Surrogate-model predictions

Q: What does ML-estimated hybrid DFT (HSE06) give for the N_{O}-Be_{i} associate in monoclinic HfO2 (remark: shallow levels aren't counted)?
A: The (+/-) CTL below the CBM is 0.87 eV.